KLiUS3 [Cmcm], (010) surface, from the bulk band edges; ML-HSE; ionization energy: 3.7 eV
GdO₂H [P2₁/m, no. 11], (100) facet, from the bulk band edges; ML-r²SCAN; ionization energy: 5.2 eV
BaGeSiS₄ [P2₁/m, no. 11], (001) facet, from the bulk band edges; ML-HSE; ionization energy: 5.8 eV
Rb₂Si₂O₅ [C2/c, no. 15], (010) facet, from the bulk band edges; ML-HSE; ionization energy: 5.8 eV
Al₂SiO₅ [R32, no. 155], (011̄2) facet, from the bulk band edges; ML-r2SCAN+U; ionization energy: 8.1 eV
K₄SeO₅ [C2/c, no. 15], (110) facet, from the bulk band edges; ML-r²SCAN; ionization energy: 3.5 eV
Al₂CS [R3̄m, no. 166], (112̄0) facet, from the bulk band edges; ML-HSE; ionization energy: 6.0 eV
LaRhTeO6 [P-31c], (0001) surface, from the bulk band edges; ML-HSE; ionization energy: 4.6 eV